* SiGe(001) contacted by RuB2: ML-r2SCAN with HSE06 band edges (remark: this method failed a lab check) n-type barrier height 0.7 eV